{"compound": "Ta3VW2", "space_group": "P4/mmm, tetragonal", "method": "ML-DFT (r2SCAN)", "Re(ε) at 633 nm": -1.0}
{"compound": "Ni3PdPt2O9", "space_group": "P3c1, trigonal", "method": "ML-r2SCAN+U", "FM stabilisation energy against the most favourable competing order [meV per magnetic atom]": -19}
{"compound": "Sr2Sb2Te5", "space_group": "P-3m1", "method": "ML-r2SCAN and r2SCAN+rVV10", "optical reflectivity at photon energies below E_g": 0.324}
{"compound": "Rb(SO3)(OH)", "space_group": "P-1, triclinic", "system": "missing H atom", "method": "ML-hybrid DFT (HSE06)", "remark": "further charges may be stable", "(0/+) level's depth below the conduction band minimum [eV]": 6.41}
{"compound": "Sr4Sm10Mn2Ga2S31", "space_group": "P1, triclinic", "method": "ML-DFT (r2SCAN)", "remark": "4f moments left out", "total magnetic moment per atom [μB/atom]": 0.019}
{"compound": "Zr2MoRu3", "space_group": "Cmmm", "method": "ML-DFT (r2SCAN)", "electronic density of states at the Fermi level N(E_F) [per eV per atom]": 0.72}
{"compound": "CuMg30SnS32", "space_group": "P4/mmm, tetragonal", "method": "ML-DFT (r2SCAN)", "average volume per atom [Å³/atom]": 17.9}
{"compound": "CaSc4P2", "space_group": "P42/mnm", "method": "ML-DFT (r2SCAN)", "reflectance at 550 nm [%]": 35.5}